{"formula": "orthorhombic NiGe(001)/tetragonal InGaAs2(100) [zincblende (110)] contact", "xc": "ML-r²SCAN+rVV10 with HSE06 band edges", "remark": "this method failed a lab check", "hole barrier height [eV]": 0.45}
{"formula": "HgZnS2", "sg": "P3212", "xc": "ML-HSE06", "net magnetization [μ_B/atom]": 0.000}
{"formula": "Y2AgP4Au", "sg": "Pnma", "xc": "ML-r²SCAN", "vibrational Helmholtz energy A_vib at 100 K [meV per atom]": 31.1}
{"formula": "BaCu2Se2", "sg": "Pnma", "xc": "ML-r²SCAN", "minimum phonon thermal conductivity [W/mK]": 0.601}